Rough figures, taken from calculations and perturbed at random.

For the Si_Al-N_O associate in α-aluminium oxide (R-3c), the (1+/2+) double donor level above the valence band expected from approximate DFT-r2SCAN is -0.52 eV.
In approximate DFT-HSE06, the (0/1+) donor level above the valence band associated with the Y_Al-S_N associate in wurtzite aluminium nitride is 5.1 eV.
With the approximate PBE0 functional, the acceptor ionization energy (1−/0) for the Mg_Al-La_Al associate in alpha-aluminium oxide works out to about 2.27 eV.
The predicted (0/1+) donor level above the valence band for O on C's site next to Ti on Si's site in 4H-SiC (P63mc), using approximate DFT-HSE06, is about 2.28 eV.
Density functional theory with approximate DFT-r2SCAN puts the acceptor ionization energy (1−/0) for N on P's site next to Si on Ga's site in zinc-blende GaP (F-43m) at 1.9 eV.
Checked the approximate PBE0 acceptor ionization energy (1−/0) for a Be_In center in bixbyite indium sesquioxide (Ia-3) and got 1.15 eV.
For the (2+/3+) triple donor level above the valence band of the N_O-N_O associate in m-hafnium dioxide, approximate DFT-r2SCAN yields 1.7 eV.
For the Zn_Ga-Hf_Ga associate in beta-gallia (C2/m), the approximate DFT-HSE06 (0/1+) donor level above the valence band is about 0.8 eV.
